compound & symmetry & method & Drude plasma energy ħΩ_p [eV] \\
\hline
TaNb₁₄Ge & P4/mmm & ML-DFT (r2SCAN) & 5.43 \\
KCuScSe₃ & P2₁/m & ML-r²SCAN+rVV10 & 1.87 \\
Si₃TaNi₂ & Fmm2 & ML-DFT (r2SCAN) & 3.31 \\
Ba3B9Ir10Au5 & I4/mmm & ML-DFT (r2SCAN) & 2.87 \\
V₁₂CuGe₃ & Pmmm & ML-DFT (r2SCAN) & 2.11 \\
Y2Au4AlSi3 & P-4m2 & ML-DFT (r2SCAN) & 4.64 \\
LiLu₄Ti₂MnAgSe₁₂ & P1 & ML-DFT (r2SCAN) & 0.40 \\
PtRhTe₆ & R3̄ & ML-r²SCAN+rVV10 & 3.94 \\
Ti₃CuAl₂C & Fd3̄m & ML-DFT (r2SCAN) & 1.70 \\
Ta₆O₅N₂ & I4/mmm & ML-DFT (r2SCAN) & 3.51 \\
Mg₂Ti₃Pt₂₃ & P2/m & ML-DFT (r2SCAN) & 3.61 \\
HfZr₆Mn₃Pt₂Au₆ & Cmc2₁ & ML-DFT (r2SCAN) & 2.10 \\
HfTiSe4 & P2/m & ML-r²SCAN+rVV10 & 0.81 \\
Y₄Tm₆Ga₃Si₇O₃ & Amm2 & ML-DFT (r2SCAN) & 2.58 \\
Hf₃VS₈ & R3̄m & ML-r²SCAN+rVV10 & 0.93 \\
Sr₂MgAg₃Sn₄ & P4̄m2 & ML-r²SCAN+rVV10 & 4.56 \\